Machine-learning estimates, not calculations

Compound; Functional; Remark; Work of separation [J/m²]
Pt(110) (Fm-3m) grown on Sb2Se3(100) (Pnma); surrogate r²SCAN+rVV10; this method failed a lab check: work of separation; 2.22
NbB2(0001) (P6/mmm) grown on Pd7Se4(110) (P2_12_12); surrogate r²SCAN+rVV10; -; 4.05